# Surrogate-model predictions

As3 Br1 O9 Sr3 Zr1 (P-1); ML-r2SCAN; static dielectric constant ε0: 12
Mg2Ti2SnO8 (C222); ML-r2SCAN; static dielectric constant ε0: 16
BaSnSi3O9 (P-6c2); ML-r2SCAN; static dielectric constant ε0: 8
ZnSeS2 (Ama2); ML-r2SCAN; static dielectric constant ε0: 8
B2 Ba3 Ni2 O9 (P-1); ML-r²SCAN+U and HSE06; static dielectric constant ε0: 12
B3 Bi3 Cu9 Ga1 O15 (R-3c); ML-r2SCAN; static dielectric constant ε0: 13
C2 O8 Sr1 Tl2 (R-3); ML-HSE06; static dielectric constant ε0: 16
O7 W1 Zr2 (C2); ML-PBE0; static dielectric constant ε0: 26
Cd2 O1 S1 (Pnma); ML-r²SCAN+U and HSE06; static dielectric constant ε0: 15
As2 Ba2 Cu2 S11 Sn1 Y2 (Cc); ML-r2SCAN; static dielectric constant ε0: 15
CsRb2PtBr7 (Imm2); ML-r2SCAN; static dielectric constant ε0: 6.2
Ba4 Cs6 O14 Si3 (P213); ML-HSE06; static dielectric constant ε0: 11
O16 Sr15 Zn1 (P4/mmm); ML-r2SCAN; static dielectric constant ε0: 31
F3 O1 Ta1 (Cmcm); ML-r²SCAN and r²SCAN+rVV10; static dielectric constant ε0: 27
Al2Ge2O7 (C2/c); ML-HSE06; static dielectric constant ε0: 7
Tl2Ga4O9 (P-3c1); ML-r2SCAN; static dielectric constant ε0: 19
Na4 P2 Pd1 S8 (P-1); ML-r²SCANh; static dielectric constant ε0: 8
MgBe3SnN4 (P3m1); ML-r2SCAN; static dielectric constant ε0: 16
cryolite-type Na3CrF6; ML-r²SCAN+U and HSE06; static dielectric constant ε0: 7
Ba3 F3 Sb1 (P21/m); ML-r2SCAN; static dielectric constant ε0: 15
Cu2 Ge3 O8 (P4332); ML-r2SCAN; static dielectric constant ε0: 10
Ca3 O15 P4 Ru2 (P-4m2); ML-r²SCAN+U, with HSE06's ε∞; static dielectric constant ε0: 9
Cs1 F2 O3 Se1 Y1 (P21/c); ML-r²SCAN and r²SCAN+rVV10; static dielectric constant ε0: 8
Cd3 Hg3 S2 Te4 (C2/c); ML-r²SCAN and r²SCAN+rVV10; static dielectric constant ε0: 17
(NH4)4P4S8·2H2O (Pbam); ML-r²SCAN and r²SCAN+rVV10; static dielectric constant ε0: 6.0
As6 Mg5 Mn2 O22 Sb2 (P1); ML-r²SCAN+U and HSE06; static dielectric constant ε0: 9
Al1 Ga1 Li2 S3 Te4 (P-1); ML-r²SCAN and r²SCAN+rVV10; static dielectric constant ε0: 14
YIrNbO6 (P312); ML-PBE0; static dielectric constant ε0: 25
As3 Fe2 Ga1 O12 (Cm); ML-HSE06; static dielectric constant ε0: 11
Bi1 Nb1 O5 (P21/m); ML-r²SCANh; static dielectric constant ε0: 27
Hf2ZrPt4Sb4 (I-42m); ML-r2SCAN; static dielectric constant ε0: 18
Ag1 As4 Ga3 Te5 (P321); ML-r²SCAN and r²SCAN+rVV10; static dielectric constant ε0: 16